Estimated by a model fitted to DFT

Formula, Theory, Remark, Work per unit area to separate the interface into two free surfaces [J/m²]
tetragonal AlGaAs2(100) [zincblende (110)]/tetragonal Bi2O2Se(112) interface, ML-r2SCAN+rVV10, -, 1.03
L21 Co2MnAl(100)/cubic TaIr3(111) interface, ML-r2SCAN+rVV10, -, 5.02
fcc Au(111)/bcc Li(110) interface, ML-r2SCAN+rVV10, -, 2.38
orthorhombic Nb5B6(010)/orthorhombic CaTi2O4(001) interface, ML-r2SCAN+rVV10, -, 3.2
tetragonal Nb3Si2(100)/orthorhombic Ag2GeS3(100) interface, ML-r2SCAN+rVV10, this method failed a lab check: work of separation, 2.7
Cmcm NiB(010) on Fddd TiGe2(111), ML-r2SCAN+rVV10, -, 2.13
orthorhombic perovskite NaMgF3(010)/orthorhombic InPO4(011) interface, ML-r2SCAN+rVV10, -, 1.09
cubic ZrIr3(111)/tetragonal LaOF(001) interface, ML-r2SCAN+rVV10, this method failed a lab check: work of separation, 1.25